However they are worded, all statements below give machine-learned estimates of the named method's results, not calculations or measurements. Some random noise has been added.

Evaluating the defect-pair binding energy (all species neutral, positive for attraction) for Sr occupying one Ga site and one Br atom in place of a host Sb atom side by side in GaSb (F-43m) with estimated HSE06 gives 2.07 eV.
Result for zinc-blende BAs containing interstitial vanadium and interstitial Cr as nearest neighbours, estimated HSE06 level, pair binding energy (energy of the isolated neutral defects minus that of the neutral pair): 1.2 eV.
In estimated HSE06, the defect-pair binding energy associated with a pair of adjacent defects in bulk hexagonal BN comprising the Zn-on-B substitution and a single Co interstitial (remark: all defects neutral) is 5.2 eV.
For one Pt atom in an interstitial position directly beside the F_O substitutional defect in wurtzite BeO, the estimated HSE06 defect binding energy (pair and separate parts all uncharged, positive means bound) is 1.44 eV.
For a system consisting of a defect pair in β-Si3N4 with interstitial S next to Fe on the Si sublattice, the estimated HSE06 pair binding strength (energy by which the neutral pair lies below its separate neutral constituents) is 2.72 eV.
